Estimated by a model fitted to DFT

According to ML-predicted r2SCAN, As(O) diffusing via V(O) [-1] in ZrO2 (P21/c) (monoclinic) has a hopping barrier for long-range diffusion of 2.91 eV. At the surrogate HSE06 level, the nearest-neighbour configuration of S occupying one O site and the P-on-O substitution in β-Ga2O3 shows a binding energy evaluated at the conduction band's bottom of 0.06 eV. According to estimated HSE06, the F_i-Li_i pair in α-quartz SiO2 has a binding energy (attraction positive) for F_i(-1) + Li_i(+1) → F_i–Li_i(0) of 1.49 eV. According to ML-estimated HSE06, the S_O-Be_i complex in monoclinic HfO2 (remark: shallow levels aren't counted) has a +4/+2 level, VBM-referenced of 1.56 eV. At the ML-predicted HSE06 level, the first-neighbour pair formed by the Cl interstitial and a single F interstitial in zinc-blende ZnSe (remark: shallow levels aren't counted) shows a E(0/-1) − E_VBM of 1.18 eV. At the ML-estimated HSE06 level, Sc on Si's site next to interstitial Na in silicon shows a binding energy of the neutral pair of 1.62 eV. At the ML-predicted HSE06 level, In on the Ga site beside As substituting for Ga in zinc-blende GaAs (F-43m) (remark: shallow levels aren't counted) shows a ε(+2/+1) − E_V of 0.46 eV. At the estimated HSE06 level, Lu_Si bound to a nearest-neighbour Si vacancy in the +1 charge state in SiC (F-43m) (3C) shows a rate-limiting migration barrier of 6.61 eV. At the ML-HSE06 level, a Ga_Zn substitution next to a Sn_Zn substitution in wurtzite ZnO (remark: shallow levels aren't counted) shows a thermodynamic +2/+1 level above the valence band of 2.09 eV. According to ML-predicted HSE06, a P atom occupying a Zn site beside a Na_Zn substitution in zinc-blende ZnS (F-43m) has a binding energy at E_F = the valence band's top of 0.74 eV. At the ML-estimated HSE06 level, a complex of one Ni atom in an interstitial position and a vacant O site at nearest-neighbour separation in HfSiO4 (I41/amd) (remark: shallow levels aren't counted) shows a E(+2/+1) − E_VBM of 3.28 eV. According to estimated HSE06, the Nb_Al-V_O pair in α-Al2O3 has a reaction energy gain for Nb_Al(-2) + v_O(-2) → Nb_Al–v_O(-4) of 2.48 eV. At the surrogate HSE06 level, C at a site normally held by Ti and N occupying one O site on neighbouring sites in anatase (TiO2) shows a binding energy when E_F lies at mid-gap of 2.59 eV. At the surrogate HSE06 level, Sc on Al's site next to interstitial vanadium (V, which isn't a vacancy) in wurtzite AlN (P63mc) shows a binding energy (Sc_Al⁰ + vanadiumᵢ¹⁻ → (Sc_Al-vanadiumᵢ)¹⁻, > 0 is attractive) of 0.85 eV. According to ML-r2SCAN, Li_Ga + V_Ga complex in the +1 charge state in GaSb (F-43m) (zinc-blende) has a migration enthalpy of 1.27 eV. At the surrogate HSE06 level, the Re_Sn-V_Sn pair in rutile SnO2 shows a binding energy for all-neutral constituents of 5.03 eV. At the surrogate HSE06 level, Te on N's site next to a vacancy of N in wurtzite GaN shows a fixed-charge binding energy for Te_N(+1) + v_N(+2) → Te_N–v_N(+3) of -0.06 eV. According to surrogate HSE06, the nearest-neighbour configuration of a single Be atom replacing Si and a single Zr atom replacing Si in β-Si3N4 has a complex binding energy for total charge -3 of -0.83 eV. According to estimated r2SCAN, the In interstitial in the +3 charge state in Si2N2O (orthorhombic) has a migration barrier of 0.96 eV. At the ML-HSE06 level, a nearest-neighbor pair of Re replacing a C atom and O substituting for C in diamond shows a binding energy associated with O_C(-1) + Re_C(0) → O_C–Re_C(-1) of 6.41 eV. According to ML-HSE06, the nearest-neighbour pair of one Ba atom in place of a host In atom and one Fe atom in an interstitial position in bixbyite In2O3 has a neutral complex dissociation energy of 2.38 eV. At the surrogate HSE06 level, Al on Ga's site next to Hf on Ga's site in zinc-blende GaP (F-43m) shows a E_B (neutral) of 0.01 eV. At the ML-estimated HSE06 level, C on N's site next to Zn on B's site in cubic BN (remark: shallow levels aren't counted) shows a transition level above valence band (0/-1) of 1.68 eV. According to ML-r2SCAN, Ga_Ge–V_Ge pair in the +1 charge state in Ge (diamond-cubic) has a migration energy of 1.07 eV.